Output of a DFT surrogate (not simulated directly).

* orthorhombic Ag6NiBr12 (Pcca): ML-r2SCAN+U shear modulus of elasticity 9 GPa
* hexagonal Hf6RhIn2 (P-62m): ML-r2SCAN shear modulus of elasticity 58 GPa
* orthorhombic Ba3Mg4In4 (Immm): ML-r2SCAN shear modulus of elasticity 19 GPa
* rhombohedral Eu2Ta2Al10Ga3Ir (R3m): ML-r2SCAN shear modulus of elasticity 75 GPa